# Properties predicted by machine learning for possibly hypothetical materials (not simulated directly)

Sr2Y5Cu4Ge3Au6 (P1) / ML-r²SCAN / shear modulus G 33.5 GPa
CoZrN2 (I-42d) / ML-r²SCAN / shear modulus G 43.2 GPa
Mg2CuSi2 (C2/m) / ML-r²SCAN / shear modulus G 37.2 GPa
MgVCr3GaPt2 (P2) / ML-r²SCAN / shear modulus G 69 GPa